Predictions of a model fitted to DFT for real and hypothetical materials (not simulated directly):

Formula; Symmetry; Functional; Stiffness coefficient c33 [GPa]
Mo2FeCoRh2Zn2; P-4m2; ML-r²SCAN; 239
La2CuAl7; P-4m2; ML-r²SCAN; 135
MgBeSe2; Pmn2_1; ML-r2SCAN+rVV10; 107
CoZn(SO3)2; P2_1/c; ML-r²SCAN; 121
Rh3Pd3Au2; P4/mmm; ML-r²SCAN; 234
Sr3IrS6; C2/m; ML-r²SCAN; 83
ScMnGa; Imma; ML-r²SCAN; 159
Nb2SeS2; P2_1/c; ML-r2SCAN+rVV10; 180